Crystal; Symmetry; Case; Theory; Em [eV]
Ba4HfSn3O12; #107; vacancy-mediated O self-diffusion, ion charge: -2, path: the easiest; ML-HSE06 on a learned potential's paths; 0.76